# Approximate values from a learned model for materials that may not exist (not simulated directly)

Formula, Space group, Method, Hole density of states mass [m_e]
KPbBr4, P-1, ML-r2SCAN+U+rVV10, 6
Fe2Cu4Si2Ge4O17, P-1, ML-r2SCAN+U, 13
GaAlVF6, C2, ML-r2SCAN+U, 25
RbCuUS3, Cmcm, ML-r2SCAN+rVV10, 6
LiAs2O6, C2/m, ML-r2SCAN meta-GGA, 6
SrPaO2(NpO3)2, C2/m, ML-r2SCAN+rVV10, 6
ordered K1.5Rb0.5CrO4, C2/c, ML-r2SCAN meta-GGA, 13
C11H10Cu2I2N2O, P-1, ML-r2SCAN+rVV10, 9
TaPO2F6, P42mc, ML-r2SCAN+rVV10, 13
ordered K1.5Na0.5ZnH4, P-3m1, ML-r2SCAN meta-GGA, 4
RaFe2(V2O7)2, P21, ML-r2SCAN+U, 10
C12H14GeO7As2, C2/c, ML-r2SCAN+rVV10, 9
C10H8FPO4, P-1, ML-r2SCAN+rVV10, 9
Rb2CN2 (rubidium cyanamide), Immm, ML-r2SCAN+rVV10, 4
Mg3Cd3GeTe3Se4, R3m, ML-r2SCAN+rVV10, 2.0
K2(H3PO4)(SO4), Pc, ML-r2SCAN meta-GGA, 20
K2PaN12O13F5, P-4m2, ML-r2SCAN+rVV10, 11
SrVO3At, C2/m, ML-r2SCAN meta-GGA, 4
Li2PdF4, P21/c, ML-r2SCAN meta-GGA, 10
C7H11LaO4, P21, ML-r2SCAN+rVV10, 7
O6H14N2, P21/c, ML-r2SCAN+rVV10, 12
B11H10N4O3S2, P-1, ML-r2SCAN+rVV10, 6
C26H29FO6, P1, ML-r2SCAN+rVV10, 11
ThNBr (thorium nitride bromide), P4/nmm, ML-r2SCAN meta-GGA, 3.7
RbNaSnO3, Aem2, ML-r2SCAN meta-GGA, 8
K6SbAsS8, Imm2, ML-r2SCAN+rVV10, 5
PdSF6, R-3, ML-r2SCAN meta-GGA, 6
CsTbNiO4, P-3m1, ML-r2SCAN meta-GGA, 6
C3H7N3O3Se, P21/c, ML-r2SCAN+rVV10, 8
KRbBaCrF12, P4mm, ML-r2SCAN meta-GGA, 12
LaNa3Cl12, R-3c, ML-r2SCAN meta-GGA, 9
In3MnTh7Cl20, R-3c, ML-r2SCAN+rVV10, 5